Throughout this document, values are a machine-learned model's estimates of what the named functional would produce, not calculations or measurements. Some random noise has been added.

Here the segregation energy (final minus initial energy as the dopant leaves the semiconductor interior for the best interface site) for Co at an interstitial site at the interface that Si(111) forms with YGe (CrB type) (remark: an idealized interface) is given by surrogate r2SCAN as about -1.0 eV.
Surrogate r2SCAN predicts the energy of segregation (dopant at the optimal interface site minus dopant in the semiconductor) for an interstitial B atom placed at the HfGe-on-Si(111) interface (remark: an idealized interface) to be -3.9 eV.
For one Ru atom in an interstitial position at the plane of contact between Ni3Ge (Cu3Au type) and Ge(111) (remark: an idealized interface), the segregation energy (dopant energy at the best interface site minus that inside the semiconductor) at the surrogate r2SCAN level of theory is about -2.9 eV.
This section concerns Sb occupying one Si site placed at the amorphous SiO1.22N0.52-on-Si(001) interface (remark: an idealized interface; a learned potential made the glass), whose segregation energy (minimum dopant energy over interface sites minus its energy within the semiconductor) in surrogate r2SCAN is about -0.3 eV.
